Surrogate-model predictions

With ML-HSE, we obtain for a sodium atom occupying an indium lattice site complexed with a boron atom occupying an indium lattice site in cubic InP (#216) a binding energy of the complex (energy cost of separating the pair) for Fermi level in the middle of the gap of 0.2 eV. Calculations on Fe on Ga's site next to Mn on Ga's site in wurtzite GaN (P63mc) with ML-HSE yield a binding energy of the complex (energy cost of separating the pair) for Fe_Ga^{×} + Mn_Ga^{•} → (Fe_Ga-Mn_Ga)^{•} of 0.28 eV. Calculations on an interstitial hydrogen atom complexed with a bromine atom occupying a sulfur lattice site in 2H-MoS2 (#194) with ML-predicted HSE yield a binding energy of the complex (energy cost of separating the pair) for Br_S^{•} + H_i′ → (Br_S-H_i)^{×} of 0.7 eV. With ML-predicted r²SCAN, we obtain for migration of the arsenic interstitial in zinc-blende ZnSe (#216) (q=+1) a migration barrier of 0.5 eV. With ML-predicted HSE, we obtain for Si on Al's site next to interstitial Ni in wurtzite AlN (P63mc) (remark: shallow levels aren't counted) a transition level ε(−/0) measured down from the CBM of 0.4 eV. With estimated HSE, we obtain for Mg on Ti's site next to Nb on Ti's site in anatase TiO2 (I41/amd) a binding energy of the complex (energy cost of separating the pair) for Mg_Ti^{•} + Nb_Ti^{•} → (Mg_Ti-Nb_Ti)^{••} of 0.05 eV. Calculations on a rhenium atom occupying a carbon lattice site complexed with a gallium atom occupying a carbon lattice site in 4H-SiC (#186) with estimated HSE (remark: shallow levels aren't counted) yield a transition level ε(−/0) measured from the VBM of 2.92 eV. With surrogate HSE, we obtain for lutetium at a substitutional site complexed with silver at a substitutional site in diamond (C) a binding energy of the complex (energy cost of separating the pair) for Ag_C′ + Lu_C′ → (Ag_C-Lu_C)′′ of 4.64 eV.